Estimated by a model fitted to DFT

monoclinic HfO2 (space group P2_1/c), P dopant on an O site complexed with interstitial vanadium | ML-HSE06 hybrid DFT | Eb (positive if bound) for neutral defects: 2.73 eV